# Predictions of a model fitted to DFT

According to ML-r²SCAN, monoclinic Mg-Rh-Hf compound Mg4RhHf (C2/m, #12) has an elastic constant (C44) of 50 GPa. According to ML-r2SCAN+rVV10 and r2SCAN, AlGa7N8 (R-3c) has an elastic constant (C44) of 98 GPa. According to ML-r²SCAN, tetragonal Sm-Cu-Al compound SmCu4Al8 (I4/mmm, #139) has an elastic constant (C44) of 71 GPa. At the ML-r2SCAN+U level, MnS2 (P-4m2) shows an elastic constant (C44) of 7 GPa. According to ML-r²SCAN, hexagonal Sr12InCo4S17 (strontium indium cobalt sulfide) (P-6m2, #187) has an elastic constant (C44) of 29 GPa. At the ML-r²SCAN level, orthorhombic Ho2TiO5 (holmium titanium oxide) (Pnma, #62) shows an elastic constant (C44) of 83 GPa. According to ML-r²SCAN, Zr6ZnTe (Pm-3) has an elastic constant (C44) of 40 GPa. At the ML-r2SCAN+rVV10 level, triclinic C10H8Cl3LiP4O (P-1, #2) shows an elastic constant (C44) of 5 GPa. At the ML-r²SCAN level, orthorhombic Ti4GaN2 (titanium gallium nitride) (Cmcm, #63) shows an elastic constant (C44) of 111 GPa. At the ML-r²SCAN level, tetragonal Ti5Nb5Ge4Pt2 (I4/mcm, #140) shows an elastic constant (C44) of 75 GPa. At the ML-r2SCAN+rVV10 level, tetragonal CaY2Sb2 (calcium yttrium antimonide) (P4/mbm, #127) shows an elastic constant (C44) of 45 GPa. At the ML-r²SCAN level, tetragonal NaTa6W7Sb2 (sodium tantalum tungsten antimonide) (P4/mmm, #123) shows an elastic constant (C44) of 34 GPa.